Within ML-r²SCAN shifted to the HSE06 gap, monoclinic BaBi2Ga2O7 (C2, No. 5) is found to have an absorption coefficient at 589 nm from direct transitions of 0.0 per μm.

Ba2Na2Te3 (I4/m) was studied in ML-r²SCAN+rVV10 shifted to the HSE06 gap, where its absorption coefficient at 589 nm from direct transitions equals 0.0 per μm.

HgSnS (R3m) was studied in ML-r²SCAN+rVV10 shifted to the HSE06 gap, where its absorption coefficient at 589 nm from direct transitions equals 3.2 per μm.

Within ML-r²SCAN shifted to the HSE06 gap, hexagonal Sr2CuAsTe (P63/mmc, No. 194) is found to have an absorption coefficient at 589 nm from direct transitions of 4.1 per μm.